a-Ta42Ge11Te47 (at.%) / ML-r²SCAN+rVV10 (remark: a learned potential made the glass) / density 9.11 g/cm³
a-ZrO2–Y2O3–HfO2–Al2O3 (48.7 mol% ZrO2, 23.7 mol% Y2O3, 19.7 mol% HfO2, 7.9 mol% Al2O3) / ML-r²SCAN+rVV10 (remark: a learned potential made the glass) / density 5.81 g/cm³
a-Al0.83B0.09Ca0.08O1.21N0.17 / ML-r²SCAN+rVV10 (remark: a learned potential made the glass) / density 3.00 g/cm³
a-La45Sb11Se44 (at.%) / ML-r²SCAN+rVV10 (remark: a learned potential made the glass) / density 5.98 g/cm³